Neural-network predictions for real and hypothetical materials

ML-r2SCAN+rVV10 gives Al4Sb2Te3 in C2/m, No. 12 (for T = 300 K) an isochoric heat capacity of 1.24 MJ/(m³ K).
ML-r2SCAN+rVV10 gives ZrAs2S7 in Fddd (at 300 K) an isochoric heat capacity of 1.48 MJ/(m³ K).
ML-r2SCAN+rVV10 gives Y5InTe9 in P1, No. 1 (for T = 300 K) an isochoric heat capacity of 1.16 MJ/(m³ K).
ML-r2SCAN+U predicts that MgMnP4O12 in C2/c, No. 15 (for T = 300 K) has an isochoric heat capacity of 2.13 MJ/(m³ K).
ML-r2SCAN+U gives Mg2CoSbO6 in P-3m1, No. 164 (for T = 300 K) an isochoric heat capacity of 2.81 MJ/(m³ K).
ML-r2SCAN+rVV10 gives Mg5P2Te2 in P-4m2, No. 115 (for T = 300 K) an isochoric heat capacity of 1.40 MJ/(m³ K).
ML-r²SCAN gives Sr8As4Se in F-43m, No. 216 (for T = 300 K) an isochoric heat capacity of 0.99 MJ/(m³ K).
ML-r2SCAN+rVV10 gives SeCaAs2 in C2/c, No. 15 (for T = 300 K) an isochoric heat capacity of 1.57 MJ/(m³ K).